{"compound": "amorphous Se70Bi30 oxide", "method": "ML-r2SCAN with HSE06's shift", "remark": "a learned potential made the glass; this method failed a lab check", "predicted Tauc gap [eV]": 4.2}